La14Co2Pt7Rh in P3m1 | ML-DFT (r2SCAN) | room-temperature resistivity: 85 uOhm cm
Y3Pd20Ge6 in Fm-3m | ML-DFT-PBEsol | room-temperature resistivity: 39.8 uOhm cm
Cu3Be2Si4 in Imm2 | ML-DFT (r2SCAN) | room-temperature resistivity: 11.6 uOhm cm
HfW2 in Fd-3m | ML-PBEsol + spin-orbit coupling | room-temperature resistivity: 12.1 uOhm cm
CrNi6Cu in P4/mmm | ML-DFT (r2SCAN) | room-temperature resistivity: 15.6 uOhm cm
Y10Hf9SnTe9 in Cmmm | ML-DFT (r2SCAN) | room-temperature resistivity: 59 uOhm cm
YIn4N5 in P3m1 | ML-DFT-PBEsol | room-temperature resistivity: 44.5 uOhm cm
MgMn2AlGe2 in P4mm | ML-DFT (r2SCAN) | room-temperature resistivity: 59 uOhm cm
Ni5Pd2 in Ibam | ML-DFT (r2SCAN) | room-temperature resistivity: 3.93 uOhm cm
NbAl3 in I4/mmm | ML-DFT (r2SCAN) | room-temperature resistivity: 22.4 uOhm cm
ScIr2In in P4/mmm | ML-PBEsol + spin-orbit coupling | room-temperature resistivity: 12.3 uOhm cm
Sc4C3N in C2/m | ML-DFT (r2SCAN) | room-temperature resistivity: 28.7 uOhm cm
TaB in Cmcm | ML-PBEsol + spin-orbit coupling | room-temperature resistivity: 9.7 uOhm cm
Ti2Ni3Bi3 in P4/mmm | ML-DFT (r2SCAN) | room-temperature resistivity: 50 uOhm cm
ThGe3 in Pm-3m | ML-DFT-PBEsol | room-temperature resistivity: 18.4 uOhm cm
Fe2CoMo3As2P in Pnma | ML-DFT (r2SCAN) | room-temperature resistivity: 109 uOhm cm